Note: every value here is a machine-learned estimate of the named method's result; none was calculated or measured. Some random noise has been added.

Our ML-r2SCAN estimate of the relaxed film-substrate work of separation for an interface holding an amount of S equivalent to 1 ML between Ta(110) and rock salt-type NaCl(001) (remark: not checked against measurements) is about 0.0 J/m2.
As for a complex of vanadium on a host lattice site and Zn at a site normally held by Si at nearest-neighbour separation in Si (Fd-3m), the pair stabilization energy (energy saved by combining two neutral defects into a neutral complex) with ML-HSE06 comes out at 1.8 eV.
[ML-HSE06] The pair binding energy for β-Ga2O3 containing interstitial Hf and the N interstitial as nearest neighbours (remark: all defects neutral) is 3.96 eV.
Evaluating the neutral-state binding energy for a single Bi atom replacing Ti directly beside Si substituting for O in rutile TiO2 with ML-HSE06 gives 2.7 eV.
Applied to the H_i defect paired with Sn on the Cd sublattice at nearest-neighbour distance in zinc-blende CdTe, ML-HSE06 gives the binding energy (separated minus paired, all defects neutral) as 1.1 eV.
As for the Ag(001)/Ti2N(101) (anti-rutile structure) interface after the addition of Ti at 8.2 atoms per nm² (remark: not checked against measurements), the work of separation (relaxed, with the impurity staying on whichever surface gives the lower energy) with ML-r2SCAN comes out at 2.9 J/m2.
